Estimates from a network trained on simulations (not first-principles results).

We ran ML-r2SCAN on monoclinic RbBi(SeO4)2 (space group No. 12) and found that its m_h* is 4 m0. When Se3Te2 (space group Cc) is calculated with ML-r²SCAN+rVV10, the m_h* is 0.6 m0. When orthorhombic Ca2Mg6NiN6 (space group No. 59) is calculated with ML-r2SCAN, the m_h* is 2.2 m0. We ran ML-r2SCAN on monoclinic Tl3FeCo2C6S18 (space group No. 14) and found that its m_h* is 5 m0.